crystal  theory  remark  W_sep [J m⁻²]
Pt3Sn(111) on top of Ti-terminated Ti2SC(0001)  ML-r²SCAN+rVV10  this method failed a lab check  4.88
Ir(111) on top of Ti5Si3(10−10)  ML-r²SCAN+rVV10  this method failed a lab check  5.35
Ag(111) on top of VSi2(0001)  ML-r²SCAN+rVV10  this method failed a lab check  2.12
Sr(111) on top of YVO4(110)  ML-r²SCAN+rVV10  this method failed a lab check  1.33